compound, symmetry, functional, refractive index at long wavelengths
CuSbS₂ (copper antimony disulfide), "Cc, no. 9", ML-r²SCAN shifted to the HSE06 gap, 3.2